Compound	Space group	System	Method	Remark	Result
zircon-type HfSiO4(101)/TiAl(101) interface	-	-	ML-r²SCAN+rVV10	this method failed a lab check	work of separation W_sep 1.59 J m-2
AlCd2CsTe4 (0001)	P3121	-	ML-r²SCAN	-	IP 4.02 eV
BiCoSbO6	P42nm	-	ML-r²SCAN+U+rVV10	-	formation energy per atom -1.34 eV atom⁻¹
C9H6N2O2S	P-1	(001) surface	ML-RPBE	-	adsorption energy of OH calculated with the RPBE functional 1.22 eV